# Estimates from a network trained on simulations for possibly hypothetical materials

[ML-HSE06] ZnGa2Cl4 (P21/c): predicted electronic band gap = 4.36 eV
[ML-RPBE] Nd₂TlZn₃Pt₁₀ intermetallic (P6/mmm), (101̄1) face: CO adsorption energy (RPBE) = -1.63 eV
[ML-r²SCAN+rVV10] 3C-Ag(110) on top of tetragonal copper indium diselenide (101), fit 2 (remark: this method failed a lab check): work per unit area to separate the interface into two free surfaces = 1.09 J m-2
[ML-DD-RSH-CAM] SrN₂I₂ (C2/m), antisite nitrogen on the strontium sublattice (remark: further charges may be stable): acceptor ionization energy (-/0) = 3.15 eV
[ML-r²SCAN on a learned potential's paths] niobium gallium bismuth oxide NbGaBi₂O₆ (Cmc2₁), vacancy-mediated oxygen self-diffusion, ion charge: -2, path: the easiest: migration barrier = 0.66 eV
[ML-r²SCAN+rVV10] sodium radium antimonide Na₄RaSb₂ (R3̄m), Ra/Na site exchange, charge: 0: swap energy ΔE_swap for two nearby atoms = 0.96 eV
[ML-r²SCAN+rVV10] C₁₂H₁₂Cl₄N₂O₄ (P1): formation enthalpy = -0.33 eV/atom
[ML-r2SCAN] Sc₄Sn₅Ag intermetallic (P4/mmm): plasma frequency ω_p = 4.14 eV
[ML-HSE06 + spin-orbit coupling] InₓAl₁₋ₓAs (x = 0.0625)–AlₓGa₁₋ₓAs (x = 0.125) heterointerface, strained to InP (001) (remark: this method failed a lab check): CBO (Al₀.₁₂₅Ga₀.₈₇₅As relative to In₀.₀₆₂₅Al₀.₉₃₇₅As) = -0.33 eV
[ML-r2SCAN] Ca₂VRu₃ intermetallic (P6₃/mmc): K_0 = 122 GPa
[ML-r²SCAN+rVV10] SiSb₄Se₁₄S₃ (C2/m), (101̄) face: E_vac − E_VBM = 5.48 eV
[ML-r2SCAN] Sr10Sc12Zn3Ag2Pt9 (P4/mmm): intrinsic resistivity at 300 K = 59 μΩ-cm